* La2RhNiGe4 (Amm2), (010) surface: ML-r²SCAN workfunction 3.93 eV
* tetragonal Ba2ZnTcSe6 (#87), (110) facet: ML-r²SCAN workfunction 4.24 eV
* P63mc AlN(10-10) on Pnnm RuP2(001): ML-r2SCAN+rVV10 (remark: this method failed a lab check) interface separation energy 2.20 J/m^2
* Ta3Mo (Pmma): ML-r²SCAN ω<sub>p</sub> 6.62 eV
* rhombohedral Bi<sub>3</sub>Mg<sub>2</sub>PN<sub>2</sub> (R3m, no. 160): ML-r2SCAN+rVV10 ω<sub>p</sub> 5.02 eV
* monoclinic samarium chromium carbide (Sm<sub>2</sub>Cr<sub>2</sub>C<sub>3</sub>) (C2/m, no. 12): ML-r²SCAN shear modulus 69 GPa
* Cd2Cu2ReAsBr7 (P2/m): ML-r2SCAN and r2SCAN+rVV10 ε<sub>∞</sub> 5.50
* monoclinic Fe<sub>4</sub>In<sub>4</sub>ZnMg<sub>3</sub>Se<sub>8</sub>S<sub>8</sub> (C2, no. 5): ML-HSE06 estimated energy band gap 2.13 eV
* NiIrCu2 (P4mm): ML-r²SCAN intrinsic resistivity at 300 K 9.1 μΩ-cm
* Ru<sub>3</sub>Cr/hafnium oxide stack: ML-r²SCAN (remark: a learned potential made the glass) rigid work of separation 2.24 J/m^2
* triclinic C<sub>14</sub>H<sub>14</sub>N<sub>4</sub>O<sub>2</sub> (P-1, no. 2): ML-r2SCAN+rVV10 (remark: without LO-TO splitting) highest-frequency Γ mode without LO–TO splitting 3329 cm^-1
* monoclinic CaAl(HPO<sub>4</sub>)(PO<sub>4</sub>)·2H<sub>2</sub>O (P2<sub>1</sub>, no. 4), (001) facet: ML-r2SCAN+rVV10 ionization potential (IP) 7.49 eV
* rhombohedral AlZnPS (R3m, no. 160): ML-HSE06, on the structure from r2SCAN optical dielectric constant ε<sub>∞</sub> calculated with HSE06 6.15
* trigonal In<sub>2</sub>ZnAs<sub>2</sub>Te (P3m1, no. 156): ML-r2SCAN+rVV10 estimated energy band gap 0.35 eV
* monoclinic GeSeS (C2/m, no. 12): ML-r2SCAN and r2SCAN+rVV10 ε(0) 7.8
* Pnma GdAlO3(100) on P42/mnm RuIn3(001), fit 3: ML-r2SCAN+rVV10 (remark: this method failed a lab check) interface separation energy 0.94 J/m^2
* xenon (111) (Fm-3m)/yttrium tantalate (010) (P2/c) interface: ML-r2SCAN+rVV10 with HSE06 band edges VBO (Xe − YTaO<sub>4</sub>) 0.45 eV
* orthorhombic scandium iron carbide (Sc<sub>2</sub>FeC<sub>3</sub>) (Immm, no. 71): ML-r²SCAN formation energy -0.40 eV per atom
* Ca4CdTe5 (I4/mmm), at 300 K: ML-r2SCAN+rVV10 isotopically pure κ<sub>ph</sub> 3.23 W/m-K
* InAs/Al0.75Ga0.25As0.3125Sb0.6875 on AlAs(110): ML-HSE06 + SOC (remark: this method failed a lab check) CBO (Al<sub>0.75</sub>Ga<sub>0.25</sub>As<sub>0.3125</sub>Sb<sub>0.6875</sub> − InAs) 0.59 eV
* LaInAl (Pnma), (001) surface: ML-r²SCAN workfunction 3.11 eV
* Sb (C2/m), dilute Nb solute: ML-r2SCAN+rVV10 E<sub>sol</sub> relative to the pure solute element 1.28 eV
* monoclinic strontium carbide (Sr<sub>5</sub>C<sub>3</sub>) (C2/m, no. 12), (100) facet: an ML model of the study of adsorption in HSE06 (starting from r2SCAN+rVV10's structures) HSE06-calculated hydrogen adsorption energy ΔE_H -0.83 eV
* Ag2MgSn2Cl8 (P-1): ML-r2SCAN+rVV10 effective mass of electrons 1.01 m₀
* tetragonal Sr<sub>18</sub>CaCoSiPd<sub>2</sub> (I4mm, no. 107): ML-r²SCAN shear modulus 9.3 GPa
* amorphous Pb48Sn9Sb4Te39: ML-r2SCAN with HSE06's shift (remark: a learned potential made the glass; this method failed a lab check) estimated optical band gap E<sub>g</sub> from the Tauc plot 0.72 eV
* Pm-3m BaZrO3(100) on I-42d SiO2(001): ML-r2SCAN+rVV10 (remark: this method failed a lab check) interface separation energy 2.09 J/m^2
* hexagonal Ba-Mg-In compound Ba<sub>2</sub>Mg<sub>6</sub>In (P6/mmm, no. 191): ML-r²SCAN formation energy -0.12 eV per atom
* Hf2CH2 (P-3m1), (0001) surface: ML-r²SCAN workfunction 3.54 eV
* rhombohedral HfTiSi<sub>4</sub>Pd<sub>2</sub>Rh<sub>2</sub> (R3m, no. 160), (0001) facet: ML-r²SCAN workfunction 4.49 eV
* monoclinic C<sub>8</sub>H<sub>8</sub>FNO<sub>2</sub> (P2<sub>1</sub>, no. 4): ML-r2SCAN+rVV10 effective mass of electrons 5.9 m₀
* divanadium carbide/aluminum nitride (000-1) metal-semiconductor junction: ML-r²SCAN γ<sub>int</sub> 2.97 J/m^2